formula & method & remark & electron barrier [eV] \\
\hline
InGa3N4(010) [Cm] [wurtzite (11-20)] covered by Fe(110) [Im-3m] & ML-r2SCAN+rVV10 with HSE06 band edges & this method failed a lab check & 0.2 \\
NaI(110) [Fm-3m] covered by ScPt(110) [Pm-3m], fit 3 & ML-r2SCAN+rVV10 with HSE06 band edges & this method failed a lab check & 1.4 \\
PtS(100) [P4_2/mmc] covered by Zr3O(0001) [R-3c] & ML-r2SCAN+rVV10 with HSE06 band edges & this method failed a lab check & 0.8 \\
SiGe(110) [F-43m] covered by Zr5Al3C(0001) [P6_3/mcm] & ML-r2SCAN+rVV10 with HSE06 band edges & this method failed a lab check & 0.7 \\